# Surrogate-model predictions for known or invented materials

We ran ML-r²SCAN+rVV10 shifted to the HSE06 gap on C12H10FN3P in P21 and found that its static refractive index n(0) is 1.84. We ran ML-r²SCAN+rVV10 shifted to the HSE06 gap on Si22H24NiP4O8 in #2 and found that its static refractive index n(0) is 2.08. When MnBiSe2I in #12 is calculated with ML-r²SCAN+rVV10 shifted to the HSE06 gap, the static refractive index n(0) is 3.06. When Rb2KAl3F12 in R-3m is calculated with ML-r²SCAN shifted to the HSE06 gap, the static refractive index n(0) is 1.383. When CoCaMg14O16 in #123 is calculated with ML-r²SCAN+U shifted to the HSE06 gap, the static refractive index n(0) is 1.71. When Mn3Cr2BiP6O24 in #1 is calculated with ML-r²SCAN+U shifted to the HSE06 gap, the static refractive index n(0) is 1.97. When CsTlHg2I3Cl3 in C2/m is calculated with ML-r²SCAN+rVV10 shifted to the HSE06 gap, the static refractive index n(0) is 2.06. When BeRbCsF4 in #11 is calculated with ML-r²SCAN shifted to the HSE06 gap, the static refractive index n(0) is 1.442. When ScAmNa3B6O13 in #2 is calculated with ML-r²SCAN shifted to the HSE06 gap, the static refractive index n(0) is 1.68. When CrYS3 in #62 is calculated with ML-r²SCAN shifted to the HSE06 gap, the static refractive index n(0) is 3.00. We ran ML-r²SCAN shifted to the HSE06 gap on V2MgCa3O9 in #12 and found that its static refractive index n(0) is 2.25. When LaPr2Al3S9 in P21/m is calculated with ML-r²SCAN shifted to the HSE06 gap, the static refractive index n(0) is 2.41. We ran ML-r²SCAN+U shifted to the HSE06 gap on Cr3Zn4MnO11 in #4 and found that its static refractive index n(0) is 2.18. We ran ML-r²SCAN+rVV10 shifted to the HSE06 gap on BiCo4S6(SH)3 in P-1 and found that its static refractive index n(0) is 3.04. When CrCs2OF5 in #63 is calculated with ML-r²SCAN+U shifted to the HSE06 gap, the static refractive index n(0) is 1.582. We ran ML-r²SCAN+U shifted to the HSE06 gap on CdZnMn2Ca2Cl12 in #148 and found that its static refractive index n(0) is 1.78.